Surrogate-model predictions

| Formula | Space group | Case | Functional | Remark | Result |
|---|---|---|---|---|---|
| 4H-SiC | - | complex of Sn at a site normally held by C and As on the Si sublattice at nearest-neighbour separation | ML-predicted HSE06 | - | association energy for As_Si(+1) + Sn_C(+1) → As_Si–Sn_C(+2) -0.27 eV |
| ZrSiO4 | I41/amd | P substituting for O paired with a Ta atom occupying a Si site | estimated HSE06 | - | binding energy of the pair in charge state +6 -0.86 eV |
| polar orthorhombic HfO2 | - | Fe interstitial beside As on the O site | ML-predicted HSE06 | shallow levels aren't counted | ε(-1/-3) referenced to the valence band edge 5.51 eV |
| monoclinic ZrO2 | - | In occupying one Zr site paired with Al occupying one Zr site at nearest-neighbour distance | surrogate HSE06 | - | binding energy (positive if they attract) (Fermi level at the host's own trapped hole's level) 1.22 eV |